These calculated values have been blurred a little, so none is exact

Q: What does approximate HSE06 give for Ga on Si's site next to interstitial Fe in diamond cubic Si?
A: The binding energy (attraction positive) for Ga_Si(-1) + Fe_i(+1) → Ga_Si–Fe_i(0) is 0.31 eV.

Task: estimate the approximate HSE06 result for substitutional Cl on the S sublattice next to Cl replacing a S atom in bulk 2H-MoS2.
Answer: charge-conserving binding energy for Cl_S(0) + Cl_S(+1) → Cl_S–Cl_S(+1) -0.09 eV

Q: What does approximate HSE06 give for Al on La's site next to a vacancy of O in hexagonal La2O3?
A: The Fermi-level-dependent binding energy at the host's own trapped hole's level is 0.47 eV.

Task: estimate the approximate HSE06 result for the nearest-neighbour pair of S substituting for Ge and As at a site normally held by Ge in diamond-cubic Ge.
Answer: neutral-state association energy 1.06 eV

Task: estimate the approximate HSE06 result for O on the C sublattice in the first coordination shell of a single Be atom replacing Si in 4H-SiC.
Answer: charge-neutral pair binding energy 6.87 eV

Q: What does approximate HSE06 give for the 1NN complex of Sn substituting for Hf with a single La atom replacing Hf in baddeleyite-type HfO2 (remark: the host may rearrange around La_Hf–Sn_Hf(+1); the host may rearrange around La_Hf(+1))?
A: The binding energy (positive if they attract) (La_Hf(+1) + Sn_Hf(0) → La_Hf–Sn_Hf(+1)) is 0.03 eV.

Task: estimate the approximate HSE06 result for F on O's site next to N on O's site in α-Al2O3 in R-3c.
Answer: binding energy (positive if they attract) (F_O(+1) + N_O(0) → F_O–N_O(+1)) 0.4 eV

Q: What does approximate HSE06 give for the P-on-Si substitution and the Ti-on-Si substitution side by side in beta-Si3N4 in P63/m (remark: some electrons of P_Si–Ti_Si(-3) may be the host's own)?
A: The binding energy (attraction positive) for P_Si(-2) + Ti_Si(-1) → P_Si–Ti_Si(-3) is 0.29 eV.

Q: What does approximate HSE06 give for a complex of substitutional gallium on the arsenic sublattice and indium in place of one gallium atom in zinc-blende GaAs in F-43m?
A: The neutral complex dissociation energy is 0.15 eV.

Task: estimate the approximate HSE06 result for the nearest-neighbour pair of an extra H atom between lattice sites and the Ga-on-Hf substitution in Hf0.5Zr0.5O2 in hafnia's polar orthorhombic form, with Hf and Zr in alternate (001) planes.
Answer: binding energy (positive if they attract) (Ga_Hf(-1) + H_i(+1) → Ga_Hf–H_i(0)) 0.14 eV

Q: What does approximate HSE06 give for the N_i-N_i pair in wurtzite AlN in P63mc?
A: The binding energy, neutral complex from neutral partners is 1.16 eV.

Q: What does approximate HSE06 give for Mg on B's site next to a vacancy of B in cubic BN (remark: Mg_B–v_B(0) can rearrange into a lower defect; Mg_B–v_B can rearrange into a lower defect)?
A: The pair binding energy (Mg_B(0) + v_B(0) → Mg_B–v_B(0)) is 1.88 eV.

Task: estimate the approximate HSE06 result for the first-neighbour pair formed by a single Mg atom replacing Ga and F at a site normally held by O in beta-Ga2O3 in C2/m.
Answer: binding energy (positive if they attract) (between neutral defects) 3.78 eV

Task: estimate the approximate HSE06 result for a Ga vacancy next to interstitial H in wurtzite GaN.
Answer: complex binding energy for total charge -2 4.21 eV

Task: estimate the approximate HSE06 result for substitutional nitrogen on the oxygen sublattice paired with nitrogen replacing an oxygen atom in ZrSiO4 in I41/amd (remark: the host may rearrange around N_O–N_O(+3)).
Answer: defect-pair binding energy for N_O(+1) + N_O(+2) → N_O–N_O(+3) 3.6 eV

Task: estimate the approximate HSE06 result for F on the O sublattice and Ag substituting for Zn side by side in zincite (ZnO).
Answer: binding energy of the pair in charge state 0 1.01 eV